Every entry in this file is a machine-learned estimate of what the listed functional would return, not a calculated or measured result. Some random noise has been added.

ML-estimated r2SCAN puts the segregation energy (best interface site versus semiconductor bulk, negative values favour pile-up) for Sb occupying one Ge site at the junction of CoSi2 and Ge(111) (remark: an idealized interface) at -1.5 eV.
As for substitutional Al on the Si site in the interfacial region of Ti3Ga/Si(111) (remark: an idealized interface), the dopant segregation energy (best interface site relative to the semiconductor interior, negative if the interface is preferred) with ML-estimated r2SCAN comes out at -1.07 eV.
The ML-estimated r2SCAN segregation energy (best interface site versus semiconductor bulk, negative values favour pile-up) for an extra vanadium atom between lattice sites at the interface of SiGe(110) with an overlayer of Yb (remark: an idealized interface) is -1.8 eV.
According to ML-estimated HSE06, the defect binding energy (pair and separate parts all uncharged, positive means bound) for the 1NN complex of Ru at a site normally held by Sn with Zn at a site normally held by Sn in SnO2 (P42/mnm) equals 1.2 eV.
